Machine-learning estimates, not calculations

ML-predicted HSE06 run on monoclinic HfO2, Ni on Hf's site next to a vacancy of O finished: fixed-charge binding energy for Ni_Hf(0) + v_O(+2) → Ni_Hf–v_O(+2) = 0.9 eV
ML-predicted HSE06 run on wurtzite GaN in P63mc, In_Ga-Ti_Ga complex finished: charge-conserving binding energy for In_Ga(0) + Ti_Ga(+1) → In_Ga–Ti_Ga(+1) = 0.07 eV
ML-HSE06 run on alpha-Al2O3, Be substituting for Al and N substituting for O on neighbouring sites finished: stabilization energy of the pair in Be_Al(-1) + N_O(0) → Be_Al–N_O(-1) = 0.22 eV
surrogate hybrid DFT (HSE06) run on alpha-quartz SiO2 in P3221, Sc on Si's site next to interstitial vanadium (V, which isn't a vacancy) finished: binding energy (positive if they attract) (Sc_Si(-1) + vanadium_i(+1) → Sc_Si–vanadium_i(0)) = 1.55 eV
surrogate DFT-HSE06 run on 4H-SiC, vanadium replacing Si neighboring the Co interstitial finished: binding energy (isolated defects minus complex) for (vanadium_Si-Co_i)• from vanadium_Si× + Co_i• = 0.77 eV
ML-HSE06 run on HfZrO4 in Pc, B on Hf's site next to C on O's site, an ordered alloy finished: binding energy for E_F pinned at the conduction band's bottom = -0.09 eV
surrogate HSE06 run on β-Ga2O3, gallium in place of one oxygen atom next to interstitial potassium finished: complex binding energy, Ga_O(+4) + K_i(+1) → Ga_O–K_i(+5) = -1.08 eV
ML-HSE06 run on diamond-cubic Ge, Co in place of one Ge atom beside a C atom occupying a Ge site finished: energy lowering upon pairing, C_Ge(0) + Co_Ge(0) → C_Ge–Co_Ge(0) = 0.35 eV
ML-HSE06 run on monoclinic ZrO2 in P21/c, 1NN complex of N at an interstitial site with F occupying one O site finished: binding energy of the complex formed via F_O(+1) + N_i(+3) → F_O–N_i(+4) = -0.25 eV
ML-HSE06 run on Si-I, first-neighbour pair formed by an extra Li atom between lattice sites and the Cl interstitial finished: binding energy (positive if they attract) (Fermi level at mid-gap) = -0.04 eV
estimated HSE06 run on zinc-blende GaAs, Ti on the Ga site beside Cu at a Ga site finished: binding energy (positive if they attract) (between neutral defects) = 0.88 eV
ML-HSE06 run on C in Fd-3m, substitutional O on the C site and the Mn_i defect side by side finished: energy lowering upon pairing, O_C(0) + Mn_i(0) → O_C–Mn_i(0) = 5.4 eV
ML-HSE06 run on molybdenite (MoS2) in P63/mmc, Ga atom occupying a S site next to Y on the Mo site finished: binding energy of the -1 complex = 0.69 eV
surrogate HSE06 run on β-Si3N4, P on Si's site next to interstitial Fe finished: binding energy (attraction positive) for P_Si(-2) + Fe_i(0) → P_Si–Fe_i(-2) = 2.33 eV
ML-HSE06 run on zinc-blende ZnSe, single O interstitial and H at an interstitial site on neighbouring sites finished: binding energy (positive if they attract) (between neutral defects) = 0.34 eV